ML estimates (not calculations)

| Formula | Space group | Case | Functional | Remark | Result |
|---|---|---|---|---|---|
| AlGaSb (Al fraction 0.3125)/GaSb heterostructure, strained to InP (110) | - | - | ML-HSE06 with spin–orbit coupling | this method failed a lab check | conduction band lineup (GaSb measured from Al0.3125Ga0.6875Sb) -0.02 eV |
| F3P4Sb3Te6 (0001) surface | P6_3/mmc | - | ML-RPBE | - | OH adsorption energy (RPBE) 0.88 eV |
| CdGeSe4Zn | I-4 | - | ML-r2SCAN+rVV10 | without LO-TO splitting | highest optical phonon frequency at Γ 273 cm-1 |
| Bi4K5LaTe10 | Cmcm | Vac_Te^0, Te-rich conditions | ML-r2SCAN+rVV10 | - | formation energy 2.29 eV |
| Ga6Sn6Te4S2O21 | P-1 | - | ML-r2SCAN+rVV10 | - | bulk modulus K 40.0 GPa |
| Sb3Se3TaTe3 (0001) surface | R3m | - | ML-r2SCAN+rVV10 | - | surface formation energy 0.18 J/m² |
| Br8NaSn2Y | P2/m | - | ML-r2SCAN+rVV10 | - | hole effective mass 1.02 m_e |
| Ca2GeIrO6 | C2/m | - | ML-HSE06 | - | estimated band gap Eg 1.35 eV |
| PtS2 monolayer supported on HfSiS | - | - | ML-r2SCAN+rVV10 with HSE06 band edges | this method failed a lab check | electron injection barrier 0.66 eV |
| B3Mo2W2 (010) surface | Pmn2_1 | - | ML-r²SCAN | - | surface formation energy 3.18 J/m² |
| ScAs (100)/SiGe (110) | - | - | ML-r2SCAN+rVV10 | this method failed a lab check | ideal work of separation 1.17 J/m² |
| CaNiO3 | P6_3/mmc | - | ML-HSE06 | - | estimated band gap Eg 2.73 eV |
| Al2Ca4O17Pt6 (100) surface | Ima2 | - | an ML model of the study of adsorption in HSE06+D4 (starting from r2SCAN's structures) | - | HSE06-D4 Ead of H -1.85 eV |
| AlMg6Zn10 | C222_1 | - | ML-r²SCAN | - | Drude plasma energy ħΩ_p 5.06 eV |
| CaMg6Sb2 | P4/mmm | - | ML-r²SCAN | - | modulus of rigidity 19.6 GPa |
| BN | P63/mmc | C on B's site | ML-r²SCAN | further charges may be stable | ε(0/−) − Ev 5.00 eV |